Estimated by a model fitted to DFT

Q: What does ML-estimated r2SCAN+rVV10 give for the ZrTe(10-10) [P-6m2]/HfRu(110) [Pm-3m] interface?
A: The work of separation per unit area is 1.8 J/m2.

Q: What does ML-estimated r2SCAN+rVV10 give for the Mg(10-10) [P6_3/mmc]/AgGaS2(101) [I-42d] interface (remark: this method failed a lab check: work of separation)?
A: The work of separation per unit area is 1.4 J/m2.

Task: estimate the ML-estimated r2SCAN+rVV10 result for the ScS(100) [Fm-3m]/AlAs(110) [F-43m] interface (remark: this method failed a lab check: work of separation).
Answer: work of separation per unit area 0.6 J/m2

Task: estimate the ML-estimated r2SCAN+rVV10 result for the RhSi(111) [P2_13]/ThRh3(111) [Pm-3m] interface.
Answer: work of separation per unit area 4 J/m2